ML-r²SCAN gives the neutral Mg vacancy (V_Mg) in Y4MgRu2Ag (#47) (Mg-rich regime) a defect formation energy of 0.9 eV. ML-r²SCAN gives a neutral O vacancy in Y3O (P6322) (O-rich) a defect formation energy of 6.6 eV. ML-r²SCAN gives the neutral Al vacancy (V_Al) in AlTl7Sb4P4 (#216) (Al-rich regime) a defect formation energy of 2.4 eV. ML-r²SCAN predicts that the neutral Sc vacancy (V_Sc) in Sc3MnZn3Si2 (#189) (Sc-rich regime) has a defect formation energy of 3.3 eV. ML-r²SCAN gives the neutral B vacancy (V_B) in Zr2B (#63) (B-rich regime) a defect formation energy of 2.3 eV. ML-r²SCAN predicts that the neutral Sr vacancy (V_Sr) in Sr9Cu2Ca4O14 (#12) (Sr-rich regime) has a defect formation energy of 6.1 eV. ML-r²SCAN predicts that a neutral N vacancy in Mg4TiN4 (P2/c) (N-rich) has a defect formation energy of 3.6 eV. ML-r2SCAN+rVV10 gives the neutral Sn vacancy (V_Sn) in USn3Se6 (#11) (Sn-rich regime) a defect formation energy of 1.2 eV. ML-r²SCAN gives the neutral Ga vacancy (V_Ga) in Ga3Ni3W2 (#123) (Ga-rich regime) a defect formation energy of 1.0 eV. ML-r²SCAN predicts that the neutral N vacancy (V_N) in Hf2N (#164) (N-rich regime) has a defect formation energy of 4.0 eV. ML-r2SCAN+rVV10 predicts that the neutral Ba vacancy (V_Ba) in Ba3Bi2O (#55) (Ba-rich regime) has a defect formation energy of 3.9 eV. ML-r²SCAN predicts that the neutral Zr vacancy (V_Zr) in Zr5Ag3 (#193) (Zr-rich regime) has a defect formation energy of 1.9 eV. ML-r²SCAN gives the neutral O vacancy (V_O) in KBa3Sr4Hf4Ta4O24 (#160) (O-rich regime) a defect formation energy of 6.9 eV. ML-r²SCAN gives a neutral Cs vacancy in CsPSe2F2 (Pnma) (Cs-rich) a defect formation energy of 5.2 eV. ML-r²SCAN gives the neutral Cd vacancy (V_Cd) in Cd2Ti3O8 (#212) (Cd-rich regime) a defect formation energy of 6.1 eV. ML-r²SCAN gives the neutral Hf vacancy (V_Hf) in ordered HfIn0.25Ga2.75 (#99) (Hf-rich regime) a defect formation energy of 1.5 eV.